Task: estimate the ML-r²SCAN result for Co62Fe20Y18 metallic glass (remark: a learned potential made the glass).
Answer: formation energy per atom (E_form) 0.0 eV/atom

Q: What does ML-r²SCAN give for BaSc7Ru3Pt (Cm, monoclinic)?
A: The estimated band gap is 0.0 eV.

Q: What does ML-HSE06 give for CaSe2 (Pa-3, cubic)?
A: The ion-clamped dielectric constant is 5.0.

Task: estimate the ML-r2SCAN+rVV10 result for Sb (0001) with a Ti2O (01-11) overlayer (remark: this method failed a lab check).
Answer: separation work 1.5 J m⁻²

Q: What does ML-r2SCAN+rVV10 give for Ca3In2P4 (Pnnm)?
A: The shear modulus is 34 GPa.

Q: What does ML-r2SCAN+rVV10 give for SrCuInP2 (C2/m)?
A: The isotropic average of the lattice thermal conductivity tensor at 300 K without isotopic disorder (phonon Boltzmann equation, r2SCAN meta-GGA) is 3.1 W/m-K.

Task: estimate the ML-r2SCAN+rVV10 with HSE06 band edges result for Ta (110)/P2O5 (100) (remark: this method failed a lab check).
Answer: n-type SBH 1.5 eV

Q: What does ML-r2SCAN with HSE06's shift give for a-Ag20Ge22S15Te43 (remark: a learned potential made the glass; this method failed a lab check)?
A: The estimated Tauc bandgap Eg is 0.5 eV.

Q: What does ML-r²SCAN give for Cu3AsTe4 (P4/mmm, tetragonal)?
A: The plasma frequency is 4.7 eV.

Task: estimate the ML-r2SCAN+rVV10 result for bilayer FeAs2S4 (remark: this method failed a lab check).
Answer: interfacial work of separation 0.31 J m⁻²

Task: estimate the ML-DD-RSH-CAM result for Mn_Bi in Ca2BiO2(AsO4) (Cmc2_1, orthorhombic) (remark: further charges may be stable).
Answer: trap level Et − Ev (+/0) 1.0 eV

Task: estimate the ML-r2SCAN+rVV10 result for a-B47C53 (ρ = 2.563 g/cm³) (remark: a learned potential made the glass).
Answer: elastic modulus 364 GPa

Q: What does ML-r²SCAN give for VNi3 (R-3m, rhombohedral)?
A: The shear modulus is 102 GPa.

Q: What does ML-r2SCAN with hybrid band edges give for the a-Hf0.6Zr0.4O2/SiGe3 insulator-semiconductor interface (remark: a learned potential made the glass; this method failed a lab check)?
A: The conduction-band offset (Hf0.6Zr0.4O2 minus SiGe3) is 2.1 eV.

Task: estimate the ML-r2SCAN+rVV10 result for Tl (0001) deposited on berlinite-type GaPO4 (01−12) (remark: this method failed a lab check).
Answer: ideal work of separation (W_sep) 0.6 J m⁻²

Q: What does ML-HSE06 give for La2NiAlO6 (C2/m, monoclinic)?
A: The estimated band gap is 2.1 eV.

Q: What does ML-HSE06 give for ascharite (Mg2[B2O4(OH)](OH))?
A: The estimated band gap is 7.3 eV.

Task: estimate the ML-r²SCAN result for a (110) slab of Na3InTe3 (P2_13, cubic).
Answer: E_surf 0.3 J m⁻²

Q: What does ML-r2SCAN+rVV10 with HSE06 band edges give for Ti3Al (10-10)/Sr2Sn (101) (remark: this method failed a lab check)?
A: The n-type SBH is 0.1 eV.

Q: What does ML-r2SCAN+rVV10 give for a-As14Se26Te60 (remark: a learned potential made the glass)?
A: The density is 5.3 g/cc.

Task: estimate the ML-r²SCAN result for SrSc (Pmma, orthorhombic).
Answer: shear modulus 14 GPa

Task: estimate the ML-r²SCAN result for Bi3InMo2O12 (C2/c, monoclinic).
Answer: r2SCAN-calculated ε_inf 5.1

Task: estimate the ML-r²SCAN result for a (102) slab of K2SrGeO4 (I-4, tetragonal) (from the bulk band edges).
Answer: E_vac − E_VBM 4.6 eV

Q: What does ML-r2SCAN+rVV10 give for FeCo3Rh2 (P4/mmm, tetragonal)?
A: The shear modulus is 98 GPa.

Q: What does ML-r2SCAN+rVV10 give for Na(110) on BaF2(110) (fluorite structure) (remark: this method failed a lab check)?
A: The ideal work of separation (W_sep) is 0.4 J m⁻².

Task: estimate the ML-r²SCAN result for InAs (110) contacted by LaSi.
Answer: γ_int -0.8 J m⁻²

Task: estimate the ML-r²SCAN result for Ru in the Ni matrix (T = 500 K).
Answer: grain-boundary segregation free energy ΔG_seg -0.2 eV

Task: estimate the ML-r²SCAN result for GaCo on top of a-ZrO2 (remark: a learned potential made the glass; this method failed a lab check).
Answer: EWF 4.0 eV

Task: estimate the ML-HSE06 + SOC result for the junction between GaAs1−xSbx (x = 0.75) and HgxCd1−xSe (x = 0.3125), pseudomorphic on GaAs(001) (remark: this method failed a lab check).
Answer: conduction-band offset (Hg0.3125Cd0.6875Se minus GaAs0.25Sb0.75) -1.0 eV

Task: estimate the ML-r2SCAN+rVV10 result for a-Ga39S43Te18 (remark: a learned potential made the glass).
Answer: formation energy per atom (E_form) -0.5 eV/atom

Q: What does ML-r2SCAN+rVV10 give for RbYI4 (P2/m, monoclinic)?
A: The mh* is 1.3 mₑ.

Q: What does ML-r2SCAN with HSE06 band edges give for Ti_Ta in LuTaO4 (P2/c, monoclinic) (under the most favorable growth conditions for the defect) (remark: further charges may be stable)?
A: The formation energy ΔEf with the Fermi level at the center of the bandgap is -0.2 eV.